Formula	Symmetry	Case	Functional	Remark	(1-/0) acceptor level below the conduction band [eV]
Cu₂KNbSe₄	No. 40	holmium dopant on a copper site	ML-DD-RSH-CAM	further charges may be stable; 4f levels left out	0.37
Ag2CdSiTeSe3	Cm	Li on Cd's site	ML-r²SCAN+rVV10 with HSE06 band edges	further charges may be stable	1.11
Rb2LiInAs2	Ibam	interstitial As	ML-HSE06 hybrid DFT	further charges may be stable	0.57
Ge₃Rh₂Se₃	No. 148	nitrogen dopant on a selenium site	ML-HSE06 hybrid DFT	further charges may be stable	1.00
IrF3	R-3c	S on F's site	ML-r²SCAN with HSE06 band edges	further charges may be stable	0.73
Ba₂CrS₆Ta	No. 166	tungsten dopant on a tantalum site	ML-r²SCAN with HSE06 band edges	further charges may be stable	0.09
Ba₂LaO₆Sb	No. 148	carbon dopant on an antimony site	ML-r²SCAN with HSE06 band edges	further charges may be stable	4.14
CuInS₄Si	No. 82	nitrogen dopant on a sulfur site	ML-HSE06 hybrid DFT	further charges may be stable	1.51
In3AlAs4	P-43m	Sc on Al's site	ML-HSE06 hybrid DFT	further charges may be stable	0.01
Al₂As₄Ba₃	No. 15	silicon dopant on an arsenic site	ML-r²SCAN with HSE06 band edges	further charges may be stable	1.07
AgInSe₄Zn₂	No. 121	arsenic dopant on a selenium site	ML-DD-RSH-CAM	further charges may be stable	1.01
Ca₃P₁₄Si₈	No. 14	nitrogen dopant on a phosphorus site	ML-r²SCAN with HSE06 band edges	further charges may be stable	0.08